Mg12Sc4Al6Te27 (R3, #146)
functional: ML-r2SCAN+rVV10
bulk modulus B0: 35.9 GPa

Cu2Sc2O5 (Pna21), Cu and Sc on each other's sites, charge: 0
functional: ML-DFT (r2SCAN)
formation energy of a pair of neighbouring anti-site defects: 1.33 eV

FeNO4 (P3_121, #152), T = 300 K
functional: ML-r2SCAN+U
lattice contribution to thermal conductivity in the isotopically pure limit: 1.23 W/m-K

NaBaAlWO6 (P4/nmm, #129)
functional: ML-DFT (r2SCAN)
remark: without LO-TO splitting
top zone-centre optical mode: 870 cm^-1

NdLuGa2O6 (Pmc2_1, #26), (010) surface plane
functional: ML-DFT (r2SCAN)
remark: 4f levels left out
ionization potential: 6.48 eV

non-crystalline La26.4Si11.3O62.3
functional: ML-r2SCAN with HSE06's shift
remark: a learned potential made the glass; this method failed a lab check
estimated Tauc bandgap Eg: 5.60 eV

Cu(001) on Mg-ended KMgF3(001)
functional: ML-r2SCAN+rVV10
remark: this method failed a lab check
work of separation: 0.51 J/m^2

Mg2SiS4 (Pnma, #62), Si on the S site (Si_S)
functional: ML-r2SCAN with HSE06 band edges
remark: further charges may be stable
acceptor ionization energy (-/0): 2.61 eV

GaFe2Si2 (P2_1/c, #14), (Fe_Si + Si_Fe) defect complex, charge: 0
functional: ML-DFT (r2SCAN)
formation energy of a pair of neighbouring anti-site defects: 2.25 eV

NaSrCoH6 (P2_1/c, #14)
functional: ML-DFT (r2SCAN)
G: 26.5 GPa

non-crystalline Si18.2B9.5Y8.7O63.6
functional: ML-r2SCAN with HSE06's shift
remark: a learned potential made the glass; this method failed a lab check
estimated Tauc bandgap Eg: 6.67 eV

Ti10HgC3 (P-3, #147), (0001) surface plane
functional: ML-DFT-PBEsol
WF: 4.38 eV

RhMo3Co4 (Im-3m, #229)
functional: ML-DFT-PBEsol
bulk resistivity at room temperature: 28.3 micro-ohm cm

TaTi4In8Sn3 (Cm)
functional: ML-DFT (r2SCAN)
estimated electronic band gap: 0.00 eV

NiFeV4O12 (C2/c, #15)
functional: ML-r2SCAN+U
remark: without LO-TO splitting
top zone-centre optical mode: 986 cm^-1

Ccce AuSn4(001) on Pmc21 InGaN2(110) [wurtzite (10-10)]
functional: ML-r2SCAN+rVV10
remark: this method failed a lab check
work of separation: 1.57 J/m^2

a-InO1.29N0.14/GaN stack
functional: ML-r2SCAN with hybrid band edges
remark: a learned potential made the glass; this method failed a lab check
conduction band discontinuity ΔEc (positive if higher in In1O1.29N0.14): -1.65 eV

ordered Ge3Ni2Te1.5Se1.5 (R-3, #148)
functional: ML-hybrid DFT (HSE06)
estimated electronic band gap: 0.00 eV

orthorhombic dysprosium indate, (001) surface plane
functional: ML-DFT (r2SCAN)
surface energy γ: 1.42 J/m^2

PbAuN2 (P-1, #2)
functional: ML-DFT (r2SCAN)
G: 11.7 GPa

Ag2ZnGeS4 (I-4, #82), Zn-site vanadium
functional: ML-hybrid DFT (HSE06)
remark: further charges may be stable
donor level (0/+) above Ev: 1.36 eV

β-Ga2O3/β-(AlxGa1−x)2O3 (x = 0.75) interface on β-In0.25Ga1.75O3(010)
functional: an ML model of a dielectric-dependent hybrid with spin–orbit coupling
remark: this method failed a lab check
valence band discontinuity ΔEv (positive if higher in β-Ga2O3): 0.15 eV

V3Rh/Si(001) stack, with Sc segregated at the interface
functional: ML-DFT (r2SCAN)
interface energy: 0.17 J/m^2

YAuOSe (P-1, #2)
functional: ML-G0W0 with spin-orbit coupling
estimated electronic band gap: 2.15 eV

Ga3Zr8Sn5Te8 (P-4m2, #115)
functional: ML-DFT-PBEsol
bulk modulus B0: 93 GPa

single-layer phosphorene/Ir(110)
functional: ML-r2SCAN+rVV10
unrelaxed work of adhesion: 5.05 J/m^2

bilayer PbF4
functional: ML-r2SCAN+rVV10
remark: this method failed a lab check
work of separation: 0.437 J/m^2

Fm-3m Pd(110) on Pm-3m TmAu(110), fit 3
functional: ML-r2SCAN+rVV10
remark: this method failed a lab check
work of separation: 4.09 J/m^2

La2Pd5Pt5 (Pmmm)
functional: ML-DFT (r2SCAN)
plasma frequency ωp: 4.26 eV

CaSnO3/SrHfxTi1−xO3 (x = 0.25) interface on La0.5Y0.5ScO3(001)
functional: an ML model of a dielectric-dependent hybrid with spin–orbit coupling
remark: this method failed a lab check
conduction band discontinuity ΔEc (positive if higher in SrHf0.25Ti0.75O3): -0.26 eV

amorphous Ge0.8Al0.2O1.9 on GaAs
functional: ML-r2SCAN with hybrid band edges
remark: a learned potential made the glass; this method failed a lab check
conduction band discontinuity ΔEc (positive if higher in Ge0.8Al0.2O1.9): 1.07 eV

Li3In2GaTe6 (I-42d, #122), (110) surface plane
functional: ML-DFT (r2SCAN)
ionization potential: 5.77 eV